orthorhombic Rh2CdGe in Pmmn, no. 59, (001)-oriented surface by ML-r2SCAN meta-GGA => vacuum work function 4.05 eV
a-Ti6Sb55Te20Se19 by ML-r2SCAN+rVV10 (remark: a learned potential made the glass) => density ρ 5.71 g/cm³
rhombohedral V6NiGa in R-3m, no. 166, (01-15)-oriented surface by ML-r2SCAN meta-GGA => vacuum work function 4.03 eV
orthorhombic Nd7VO4Se8 in Pbam, no. 55 by ML-HSE06 hybrid DFT (remark: 4f levels left out) => predicted E_g 2.22 eV
amorphous 62.1SiO2·27.6Sc2O3·10.3Al2O3 by ML-HSE06 hybrid DFT (remark: a learned potential made the glass) => predicted bandgap energy with band tails included 5.56 eV
RbNbW2O9 in Cmm2 by ML-HSE06 hybrid DFT => electronic dielectric constant 4.24
triclinic C8H26O4Pt2 in P-1, no. 2 by ML-r2SCAN and r2SCAN+rVV10 => ε(0) 3.82
hexagonal ScAlAs3P3 in P-62m, no. 189, (21-30)-oriented surface by ML-r2SCAN meta-GGA => vacuum work function 4.91 eV
triclinic InTlCu2Cl4 in P-1, no. 2 by ML-r2SCAN+rVV10 => m_h* 4.8 m₀
Na2O(111) (Fm-3m)/Rb2CaH4(001) (I4/mmm) interface by ML-r2SCAN+rVV10 with HSE06 band edges => valence band offset of the film with respect to the substrate 0.67 eV
Cu2O(110) (Pn-3m)/LaAlO3(01-12) (R-3c) interface by ML-r2SCAN+rVV10 with HSE06 band edges => valence band offset of the film with respect to the substrate 1.65 eV
orthorhombic LuAl6Cd3Se14 in Cmcm, no. 63 by ML-r2SCAN meta-GGA => ΔE_f -0.99 eV per atom